Estimated by a model fitted to DFT

crystal, symmetry, system, functional, migration barrier [eV]
SiC, "F-43m, no. 216", "interstitial calcium (Caᵢ) diffusion, 3C, q = +2", ML-predicted r²SCAN, 2.21
Si, Fd-3m, "Cl migration by the interstitial mechanism, diamond-cubic, charge -1", estimated r²SCAN, 1.1
C, "Fd-3m, no. 227", "interstitial arsenic (Asᵢ) diffusion, diamond-cubic, q = +1", estimated HSE, 4.45
AlN, P63mc, "Mo migration by the interstitial mechanism, wurtzite, charge +3", estimated HSE, 2.21
La₂O₃, "P-3m1, no. 164", "interstitial palladium (Pdᵢ) diffusion, hexagonal, q = +1", ML-HSE, 0.86
Y2O3, Ia-3, "P migration by the vacancy mechanism, bixbyite, on O's site, paired with a vacancy of O, charge +3", ML-r²SCAN, 1.68
ZnO, -, "interstitial boron (Bᵢ) diffusion, q = -1", surrogate r²SCAN, 1.38
BN, "F-43m, no. 216", "interstitial bromine (Brᵢ) diffusion, zinc-blende, q = -1", ML-r²SCAN, 2.77